Machine-learning estimates for real and hypothetical materials.

crystal & space group & case & theory & remark & result \\
\hline
KNa₂BO₃ & Pmmn & Tm incorporated on the K sublattice & ML-r2SCAN with HSE06 band edges & further charges may be stable; 4f levels left out & ε(+1/0) − Ev 4.4 eV \\
WC/AlGaSb₂(110) metal-semiconductor junction & - & - & ML-r2SCAN with HSE06 band edges & this method failed a lab check & electron barrier height 0.3 eV \\
KIn(SH)₃ & R-3 & - & ML-r2SCAN+rVV10 & - & CBM effective mass 0.4 m0 \\
a-Mn₄₃Co₂₈B₁₅P₁₄ & - & - & ML-r²SCAN & a learned potential made the glass; the modulus is about 15% above a fully relaxed glass's & E-modulus 154 GPa \\
ScI₃ (scandium iodide) & R-3 & - & ML-r2SCAN+rVV10 & - & elastic shear modulus 10 GPa \\
C₅H₁₆N₂O₁₀Te₂V₂ & P-1 & - & ML-HSE & - & high-frequency relative permittivity 3.2 \\
NaAuO₂ (sodium gold oxide) & R-3m & (10-11) slab, from the bulk band edges & ML-r²SCAN & - & E_vac − E_VBM 5.3 eV \\
K₂Tl₅InGaI₉ & I4 & - & ML-r2SCAN+rVV10 & - & predicted band gap 2.3 eV \\
RuAl(110) on a V-terminated 211 MAX-structured V₂AlC(0001) substrate & - & - & ML-r2SCAN+rVV10 & this method failed a lab check & ideal work of separation (W_sep) 5.3 J m-2 \\
TiMnO₄ (titanium manganese oxide) & R-3c & - & ML-r2SCAN, quasi-harmonic to first order & - & r²SCAN orientation-averaged coefficient of linear thermal expansion at room temperature 6 10⁻⁶/K \\
cubic ZnGa₂O₄(110) with a L10 NbIr(101) overlayer & - & - & ML-r2SCAN+rVV10 with HSE06 band edges & this method failed a lab check & electron barrier height 0.8 eV \\
PrGeH & Cmcm & - & ML-HSE & 4f levels left out & predicted band gap 0.0 eV \\